Surrogate-model predictions

silicon, complex of Sb on the Si sublattice and Zn on the Si sublattice at nearest-neighbour separation | estimated HSE06 | binding energy for all-neutral constituents: 1.69 eV
monoclinic HfO2, single As atom replacing Hf with a vacancy on the Hf sublattice as its nearest neighbour | ML-HSE06 (remark: shallow levels aren't counted) | 0/-3 level relative to the VBM: 1.8 eV